Estimates for ideal, clean interfaces

Task: estimate the ML-estimated r2SCAN+rVV10 result for the PtSn2(111) (Fm-3m)/NiAl(110) (Pm-3m) interface.
Answer: work of interfacial separation 1.7 J/m2

Task: estimate the ML-estimated r2SCAN+rVV10 result for Pm-3m BaMoO3(100) on Fm-3m HfN(100).
Answer: work of interfacial separation 2.4 J/m2

Q: What does ML-estimated r2SCAN+rVV10 give for the YSe(100) (Fm-3m)/RuSe2(100) (Pa-3) interface (remark: this method failed a lab check: work of separation)?
A: The work of interfacial separation is 1.6 J/m2.

Q: What does ML-estimated r2SCAN+rVV10 give for the TaP(101) (I4_1md)/Co2FeAl(111) (Fm-3m) interface?
A: The work of interfacial separation is 4.1 J/m2.

Task: estimate the ML-estimated r2SCAN+rVV10 result for the V3Sn(100) (Pm-3n)/Sc2O3(100) (Ia-3) interface (remark: this method failed a lab check: work of separation).
Answer: work of interfacial separation 1.9 J/m2

Task: estimate the ML-estimated r2SCAN+rVV10 result for Fm-3m ThP(100) on Pm-3m LaPd3(110).
Answer: work of interfacial separation 2.6 J/m2

Task: estimate the ML-estimated r2SCAN+rVV10 result for the NbO(100) (Pm-3m)/BiCuS2(001) (Pnma) interface (remark: this method failed a lab check: work of separation).
Answer: work of interfacial separation 2.3 J/m2

Task: estimate the ML-estimated r2SCAN+rVV10 result for the BaNiO3(10-10) (P6_3/mmc)/NiF2(101) (P4_2/mnm) interface.
Answer: work of interfacial separation 0.7 J/m2

Q: What does ML-estimated r2SCAN+rVV10 give for Ti2N(111) covered by CoAl(110) (remark: this method has passed no lab check, and failed one on pairs that react)?
A: The work of separation (WoS) is 3.1 J/m2.

Q: What does ML-estimated r2SCAN+rVV10 give for the Na2PtO2(001) (Immm)/SnTe(110) (Fm-3m) interface?
A: The work of interfacial separation is 0.5 J/m2.

Task: estimate the ML-estimated r2SCAN+rVV10 result for Y(0001) on TiSi(001) (FeB structure) (remark: this method has passed no lab check, and failed one on pairs that react).
Answer: work of separation (WoS) 2.8 J/m2

Q: What does ML-estimated r2SCAN+rVV10 give for the W(111) (Im-3m)/Tm(10-10) (P6_3/mmc) interface?
A: The work of interfacial separation is 3.8 J/m2.

Q: What does ML-estimated r2SCAN+rVV10 give for the PdCu3(100) (Pm-3m)/ZrB12(100) (Fm-3m) interface?
A: The work of interfacial separation is 3.8 J/m2.

Q: What does ML-estimated r2SCAN+rVV10 give for the TiTc(100) (Pm-3m)/Pt(111) (Fm-3m) interface?
A: The work of interfacial separation is 5.3 J/m2.

Task: estimate the ML-estimated r2SCAN+rVV10 result for the CaHBr(001) (P4/nmm)/CdZnTe2(001) (P-4m2) [zincblende (100)] interface.
Answer: work of interfacial separation 0.2 J/m2

Task: estimate the ML-estimated r2SCAN+rVV10 result for LiTaO3(11−20) covered by Pt(111) (remark: this method failed a lab check: a work of adhesion's change between two substrates).
Answer: work of separation (WoS) 1.3 J/m2

Q: What does ML-estimated r2SCAN+rVV10 give for the Mo2C(010) (Pbcn)/CaGe2O5(010) (P-1) interface (remark: this method failed a lab check: work of separation)?
A: The work of interfacial separation is 1.5 J/m2.

Q: What does ML-estimated r2SCAN+rVV10 give for the IrGe(001) (Pnma)/FeAs2(010) (Pnnm) interface (remark: this method failed a lab check: work of separation)?
A: The work of interfacial separation is 1.9 J/m2.

Task: estimate the ML-estimated r2SCAN+rVV10 result for the Ru(10-11) (P6_3/mmc)/LiBr(100) (Fm-3m) interface (remark: this method failed a lab check: work of separation).
Answer: work of interfacial separation 0.7 J/m2

Task: estimate the ML-estimated r2SCAN+rVV10 result for the AlTi4N3(0001) (P6_3/mmc)/Ru2Si(001) (Pnma) interface.
Answer: work of interfacial separation 5.2 J/m2

Task: estimate the ML-estimated r2SCAN+rVV10 result for the Ti4O5(001) (I4/m)/LaSF(001) (P4/nmm) interface (remark: this method failed a lab check: work of separation).
Answer: work of interfacial separation 1 J/m2

Task: estimate the ML-estimated r2SCAN+rVV10 result for the YH2(111) (Fm-3m)/TaSi2(0001) (P6_422) interface.
Answer: work of interfacial separation 2.5 J/m2

Task: estimate the ML-estimated r2SCAN+rVV10 result for the CrO2(101) (P4_2/mnm)/WS2(0001) (P6_3/mmc) interface (remark: this method failed a lab check: work of separation).
Answer: work of interfacial separation 0.5 J/m2

Q: What does ML-estimated r2SCAN+rVV10 give for the La2Si2O7(001) (P2_1/c)/CaAl4O7(100) (C2/c) interface?
A: The work of interfacial separation is 1.9 J/m2.

Task: estimate the ML-estimated r2SCAN+rVV10 result for the Na(110) (Im-3m)/ErMg(110) (Pm-3m) interface.
Answer: work of interfacial separation 0.9 J/m2

Q: What does ML-estimated r2SCAN+rVV10 give for the K2S(111) (Fm-3m)/HfO2(001) (P4_2/nmc) interface?
A: The work of interfacial separation is 0.3 J/m2.

Q: What does ML-estimated r2SCAN+rVV10 give for the TiO(001) (C2/m)/MoO2(100) (P2_1/c) interface?
A: The work of interfacial separation is 2.7 J/m2.

Task: estimate the ML-estimated r2SCAN+rVV10 result for the ScAl3(110) (Pm-3m)/CuAl2(211) (I4/mcm) interface.
Answer: work of interfacial separation 2.5 J/m2

Q: What does ML-estimated r2SCAN+rVV10 give for the Sc3InN(100) (Pm-3m)/Pt(110) (Fm-3m) interface?
A: The work of interfacial separation is 4.8 J/m2.

Q: What does ML-estimated r2SCAN+rVV10 give for the MgAl2O4(110) (Fd-3m)/CaZrO3(001) (Pnma) interface?
A: The work of interfacial separation is 2.5 J/m2.

Q: What does ML-estimated r2SCAN+rVV10 give for the TiGa3(112) (I4/mmm)/CrSi2(10-10) (P6_222) interface (remark: this method failed a lab check: work of separation)?
A: The work of interfacial separation is 3 J/m2.

Task: estimate the ML-estimated r2SCAN+rVV10 result for the CaZnF4(101) (I4_1/a)/BiO2(001) (C2/c) interface.
Answer: work of interfacial separation 0.9 J/m2